tetragonal Co₄AlSi₆ in I-42m, tetragonal was studied in ML-DFT-r2SCAN, where its stiffness coefficient c11 equals 291 GPa.

triclinic FeGa₂TiO₆ in P1, triclinic was studied in ML-r2SCAN+U, where its stiffness coefficient c11 equals 353 GPa.

orthorhombic Rb₄Hg₅Pd₅Se₃Br₁₅ in Pmma, orthorhombic was studied in ML-r2SCAN+rVV10, where its stiffness coefficient c11 equals 36 GPa.

tetragonal ScTi₃Co₄ in P4/mmm, tetragonal was studied in ML-DFT-r2SCAN, where its stiffness coefficient c11 equals 260 GPa.

Within ML-DFT-r2SCAN, tetragonal Cu₅Pt₃ in P4/mmm, tetragonal is found to have a stiffness coefficient c11 of 290 GPa.

Within ML-DFT-r2SCAN, Tb3P2Se in P-3m1 is found to have a stiffness coefficient c11 of 170 GPa.

rhombohedral TbLuO₃ in R-3, rhombohedral was studied in ML-DFT-r2SCAN, where its stiffness coefficient c11 equals 276 GPa.

Within ML-DFT-r2SCAN, ScTi2 in C2/c is found to have a stiffness coefficient c11 of 141 GPa.

Within ML-DFT-r2SCAN, orthorhombic ordered Hf₀.₁₂₅Ti₀.₈₇₅CoNiPd in Pmmm, orthorhombic is found to have a stiffness coefficient c11 of 278 GPa.

Sc2CoPdGa4 in Amm2 was studied in ML-DFT-r2SCAN, where its stiffness coefficient c11 equals 164 GPa.

Within ML-DFT-r2SCAN, tetragonal Zr₄Nb₁₅V₅Pt₈ in P-4m2, tetragonal is found to have a stiffness coefficient c11 of 364 GPa.

tetragonal CaLa₃Al₆Ga₈Ir₂ in P-4m2, tetragonal was studied in ML-DFT-r2SCAN, where its stiffness coefficient c11 equals 143 GPa.

Within ML-DFT-r2SCAN, trigonal Hf₆ON₂ in P-31m, trigonal is found to have a stiffness coefficient c11 of 336 GPa.

Within ML-DFT-r2SCAN, hexagonal Zr₅Sn₃O in P6₃/mcm, hexagonal is found to have a stiffness coefficient c11 of 238 GPa.

orthorhombic La₂Pd₂Si₃ in Cmcm, orthorhombic was studied in ML-DFT-r2SCAN, where its stiffness coefficient c11 equals 171 GPa.

tetragonal YNiCo in P4/nmm, tetragonal was studied in ML-DFT-r2SCAN, where its stiffness coefficient c11 equals 164 GPa.

monoclinic AuCrP₂Se₆ in C2, monoclinic was studied in ML-r2SCAN+rVV10 and PBEsol+U, where its stiffness coefficient c11 equals 79 GPa.

Within ML-r2SCAN+rVV10, orthorhombic ZnCo₂Bi₄ in Cmcm, orthorhombic is found to have a stiffness coefficient c11 of 89 GPa.

Within ML-DFT-r2SCAN, Ba6Zn4O13 in P212121 is found to have a stiffness coefficient c11 of 123 GPa.

Within ML-DFT-r2SCAN, trigonal LiMo₁₀N₁₂ in P-31m, trigonal is found to have a stiffness coefficient c11 of 617 GPa.

rhombohedral Ba₄Mg₆Cu₁₅Ir₅ in R-3m, rhombohedral was studied in ML-DFT-r2SCAN, where its stiffness coefficient c11 equals 130 GPa.

Within ML-DFT-r2SCAN, hexagonal CuTaSe₂ in P6₃/mmc, hexagonal is found to have a stiffness coefficient c11 of 155 GPa.

Re2FeCo3 in Pma2 was studied in ML-DFT-r2SCAN, where its stiffness coefficient c11 equals 449 GPa.

Within ML-DFT-r2SCAN, trigonal Ti₅HgPbB₈ in P3m1, trigonal is found to have a stiffness coefficient c11 of 447 GPa.

monoclinic C₁₀H₈N₆ in P2₁, monoclinic was studied in ML-r2SCAN+rVV10, where its stiffness coefficient c11 equals 27 GPa.

hexagonal Sr₁₃Pd₂ in P6/mmm, hexagonal was studied in ML-DFT-r2SCAN, where its stiffness coefficient c11 equals 27 GPa.

hexagonal Mn₂AuH in P6₃/mmc, hexagonal was studied in ML-DFT-r2SCAN, where its stiffness coefficient c11 equals 173 GPa.

Within ML-DFT-r2SCAN, monoclinic Zr₅TiN₆ in C2/m, monoclinic is found to have a stiffness coefficient c11 of 469 GPa.

tetragonal ordered LaSi₀.₅Ge₁.₅Rh₂ in P-4m2, tetragonal was studied in ML-DFT-r2SCAN, where its stiffness coefficient c11 equals 204 GPa.

Y3MgZrZn44Si3 in P4/mmm was studied in ML-DFT-r2SCAN, where its stiffness coefficient c11 equals 160 GPa.

Within ML-DFT-r2SCAN, tetragonal ordered TaMg₁.₅Zn₀.₅ in P4/mmm, tetragonal is found to have a stiffness coefficient c11 of 156 GPa.

N6H6S6 in P21/c was studied in ML-r2SCAN+rVV10, where its stiffness coefficient c11 equals 24 GPa.